Values estimated by a neural network for real and hypothetical materials (not first-principles results):

β-ZrMo2O8 (20-1) with a C15 PrMg2 (100) overlayer was studied in ML-r2SCAN+rVV10 with HSE06 band edges (remark: this method failed a lab check; 4f levels left out), where its electron barrier equals 0.26 eV.